Output of a DFT surrogate for materials that may not exist (not simulated directly)

Calculations on YFeTc2(010) surface (Cmcm) with ML-r2SCAN meta-GGA yield a ΔE_O* (r2SCAN) of -2.2 eV.
With an ML model of the study of adsorption in HSE06+D4 (starting from r2SCAN+rVV10's structures), we obtain for Ba3As2O6(001) surface (P-1) a sulfur adsorption energy E_ads at the HSE06-D4 level of 0.4 eV.
Calculations on Ru2In3(0001) surface (P-3m1) with ML-BEEF-vdW, on RPBE's structures yield a BEEF-vdW nitrogen adsorption energy E_ads of 0.3 eV.
Calculations on the (51-2) surface of Y3Au4Ge7 (C2/m) with an ML model of the study of adsorption in HSE06 (starting from r2SCAN+U's structures) yield an adsorption energy E_ads of CO calculated with the HSE06 hybrid functional of -0.7 eV.
Calculations on the (0001) surface of Zr3O (R-3m) with ML-r2SCAN meta-GGA yield a ΔE_H* (r2SCAN) of -1.2 eV.
With an ML model of the study of adsorption in HSE06+D4 (starting from r2SCAN's structures), we obtain for the (001) surface of YGa3O6 (C2/c) a hydrogen adsorption energy E_ads at the HSE06-D4 level of 0.7 eV.
With ML-RPBE, we obtain for HoCu4Al8(100) surface (I4/mmm) an Ead of O using RPBE of -1.8 eV.
With ML-RPBE, we obtain for CdBi2Te4(001) surface (I-42m) an Ead of O using RPBE of 1.8 eV.
Calculations on Sm2Tm2As3(31-1) surface (C2/m) with an ML model of the study of adsorption in HSE06 (starting from r2SCAN's structures) yield an Ead of H using HSE06 of -0.9 eV.
With ML-RPBE, we obtain for ordered Hf0.5Zr0.5ZnAu2(100) surface (Fm-3m) an Ead of H using RPBE of -0.2 eV.
With ML-r2SCAN meta-GGA, we obtain for VCo3Al4(104) surface (P4/mmm) a ΔE_F* (r2SCAN) of -1.6 eV.
With ML-RPBE, we obtain for the (211) surface of Ti2WPd (Fm-3m) an Ead of O using RPBE of -2.6 eV.